# Output of a DFT surrogate for materials that may not exist

| crystal | space group | functional | elastic stiffness constant C44 [GPa] |
|---|---|---|---|
| ZnCr₃(TeO₄)₆ | R3 | ML-r2SCAN+U | 62.5 |
| Sc₃HfMg₈ | P3m1 | ML-r2SCAN | 35.8 |
| Ca2GaPdAs | P4/mmm | ML-r2SCAN | 28.4 |
| Fe₁₄Co₃Ni₇Te₆ | R3m | ML-r2SCAN | 25.5 |
| Er3Pt4 | R-3 | ML-r2SCAN | 37.7 |
| BaZnAs₂ | Pnma | ML-r2SCAN+rVV10 | 32.8 |
| Y₃Mg₃AgAl₂ | P-62m | ML-r2SCAN | 59.8 |
| Rh₅Ni₃ | P4/mmm | ML-r2SCAN | 160.4 |